Estimated by a model fitted to DFT

Crystal & Symmetry & System & Method & Result \\
\hline
α-alumina & - & N interstitial defect next to In incorporated on the Al sublattice (N$_\text{i}$–In$_\text{Al}$) & ML-HSE & binding energy (positive if they attract) (In_Al(0) + N_i(+3) → In_Al–N_i(+3)) 0.24 eV \\
rutile SnO2 & P42/mnm & Ag on Sn's site next to Ca on Sn's site & surrogate HSE & binding energy (positive if they attract) (Ag_Sn(0) + Ca_Sn(-1) → Ag_Sn–Ca_Sn(-1)) 1.28 eV \\